Surrogate-model predictions

ML-estimated r2SCAN+rVV10 gives the hexagonal magnesium(10-11)/rhombohedral nickel(II) sulfide (10-11) interface an interface separation energy of 1.95 J/m2. ML-estimated r2SCAN+rVV10 gives the tetragonal cesium azide (112)/tetragonal iron trigallide (101) interface an interface separation energy of 0.7 J/m2. ML-estimated r2SCAN+rVV10 predicts that the cubic ScPt$_{3}$(111)/fcc copper(111) interface has an interface separation energy of 3.52 J/m2. ML-estimated r2SCAN+rVV10 predicts that the cubic barium oxide (100)/cubic copper niobium sulfide (100) interface has an interface separation energy of 1.04 J/m2. ML-estimated r2SCAN+rVV10 predicts that the hexagonal niobium diselenide (0001)/hexagonal yttrium diboride (10-11) interface has an interface separation energy of 1.66 J/m2. ML-estimated r2SCAN+rVV10 predicts that the fcc lead(111)/orthorhombic lanthanum yttrium oxide (001) interface (remark: this method failed a lab check: work of separation) has an interface separation energy of 0.75 J/m2. ML-estimated r2SCAN+rVV10 predicts that the B2 TiRe(100)/tetragonal zinc fluoride (100) interface (remark: this method failed a lab check: work of separation) has an interface separation energy of 2.22 J/m2. ML-estimated r2SCAN+rVV10 predicts that the rhombohedral boron subarsenide (01-12)/trigonal magnesium iodide (0001) interface has an interface separation energy of 0.14 J/m2. ML-estimated r2SCAN+rVV10 gives the cubic Ir$_{3}$Ge$_{7}$(110)/B20 PdGa(110) interface an interface separation energy of 2.53 J/m2. ML-estimated r2SCAN+rVV10 predicts that the tetragonal tetrapalladium sulfide (110)/fcc copper(100) interface has an interface separation energy of 3.44 J/m2. ML-estimated r2SCAN+rVV10 predicts that the fcc copper(111)/tetragonal Pt$_{3}$Ge(101) interface has an interface separation energy of 3.23 J/m2. ML-estimated r2SCAN+rVV10 gives the CsCl-type thorium monotelluride (110)/cubic lithium telluride (111) interface (remark: this method failed a lab check: work of separation) an interface separation energy of 0.7 J/m2. ML-estimated r2SCAN+rVV10 predicts that P63/mmc Pm(0001) on P42/nmc Nb4O5(201) has an interface separation energy of 2.32 J/m2. ML-estimated r2SCAN+rVV10 gives the orthorhombic ScAlN$_{2}$(110) [wurtzite (10-10)]/rhombohedral aluminum fluoride (10-14) interface an interface separation energy of 2.43 J/m2. ML-estimated r2SCAN+rVV10 gives nickel(111) bonded to Ta-ended tantalum diboride (0001) (remark: this method has passed no lab check, and failed one on pairs that react) a work of interfacial separation per unit area of 5.34 J/m2. ML-estimated r2SCAN+rVV10 predicts that the hexagonal zirconium diboride (10-11)/hexagonal rhenium(10-10) interface has an interface separation energy of 5.21 J/m2. ML-estimated r2SCAN+rVV10 predicts that the L12 HfIr$_{3}$(111)/hexagonal YGa$_{2}$(0001) interface has an interface separation energy of 3.7 J/m2. ML-estimated r2SCAN+rVV10 predicts that P6/mmm LaGa2(10-11) on Pnma GaO2H(100) (remark: this method failed a lab check: work of separation) has an interface separation energy of 0.8 J/m2. ML-estimated r2SCAN+rVV10 gives the rhombohedral Ti$_{5}$Al$_{2}$C$_{3}$(0001)/Mn5Si3-type Y$_{5}$Si$_{3}$(0001) interface an interface separation energy of 2.97 J/m2. ML-estimated r2SCAN+rVV10 gives platinum(111) bonded to vanadium disilicide (11−21) (remark: this method has passed no lab check, and failed one on pairs that react) a work of interfacial separation per unit area of 4.64 J/m2. ML-estimated r2SCAN+rVV10 predicts that Cmcm SnSe(010) on Pnma YCuS2(100) has an interface separation energy of 0.37 J/m2. ML-estimated r2SCAN+rVV10 predicts that the hexagonal sodium arsenide (10-10)/orthorhombic barium iodide (001) interface has an interface separation energy of 0.48 J/m2. ML-estimated r2SCAN+rVV10 gives the titanium disilicide (001) (Cmcm)/B$_{27}$-TiB(001) interface an interface separation energy of 3.62 J/m2. ML-estimated r2SCAN+rVV10 gives the oP$_{10}$-CrB$_{4}$(101)/orthorhombic silicon disulfide (110) interface (remark: this method failed a lab check: work of separation) an interface separation energy of 0.42 J/m2. ML-estimated r2SCAN+rVV10 predicts that the tetragonal tungsten disilicide (001)/rhombohedral barium hexafluorostannate (10-10) interface (remark: this method failed a lab check: work of separation) has an interface separation energy of 0.58 J/m2. ML-estimated r2SCAN+rVV10 gives P4/nmm LaSF(001) on Pm-3m Mg3NF3(100) an interface separation energy of 0.97 J/m2. ML-estimated r2SCAN+rVV10 gives Pm-3m ThRh3(111) on P63/mmc Tl(10-10) an interface separation energy of 2.2 J/m2. ML-estimated r2SCAN+rVV10 predicts that the hexagonal titanium monoselenide (10-10)/β-Ta$_{2}$N(11-2-1) interface has an interface separation energy of 2.23 J/m2. ML-estimated r2SCAN+rVV10 predicts that the L12 ThRh$_{3}$(110)/spinel zinc rhodium oxide (110) interface (remark: this method failed a lab check: work of separation) has an interface separation energy of 4.16 J/m2. ML-estimated r2SCAN+rVV10 predicts that the half-Heusler lithium zinc nitride (110)/monoclinic barium bismuthate (111) interface has an interface separation energy of 1.88 J/m2. ML-estimated r2SCAN+rVV10 predicts that the hexagonal niobium nitride (10-10)/tetragonal Sm$_{2}$O$_{2}$Te(101) interface (remark: this method failed a lab check: work of separation) has an interface separation energy of 0.95 J/m2. ML-estimated r2SCAN+rVV10 predicts that the fcc aluminum(100)/orthorhombic Ir$_{3}$Si$_{4}$(100) interface has an interface separation energy of 2.68 J/m2.